Surrogate-model predictions

C2/m NbTe2(20-1) on I4/mcm TiSb2(112); ML-predicted r²SCAN+rVV10; work of separation: 0.67 J/m^2
diplatinum silicide (100) (I4/mmm)/bismuth oxychloride (001) (P4/nmm) interface; ML-predicted r²SCAN+rVV10 (remark: this method failed a lab check: work of separation); work of separation: 0.43 J/m^2
Pm-3m LuPd(110) on Pnma Co2Si(101); ML-predicted r²SCAN+rVV10; work of separation: 3.69 J/m^2
P6222 NbSi2(0001) on Imm2 Cu2SnTe3(010); ML-predicted r²SCAN+rVV10; work of separation: 1.54 J/m^2
Pm-3n V3Sn(100) on Ia-3 In2O3(110); ML-predicted r²SCAN+rVV10 (remark: this method failed a lab check: work of separation); work of separation: 3.29 J/m^2
sodium telluride (111) (Fm3̄m)/ErNiSb (110) (F4̄3m) interface; ML-predicted r²SCAN+rVV10; work of separation: 0.57 J/m^2
dititanium carbide (100) (Fd3̄m)/palladium (100) (Fm3̄m) interface; ML-predicted r²SCAN+rVV10; work of separation: 4.21 J/m^2
sodium tetrafluoroaluminate (010) (Cmcm)/gallium antimonide (110) (F4̄3m) interface; ML-predicted r²SCAN+rVV10; work of separation: 0.2 J/m^2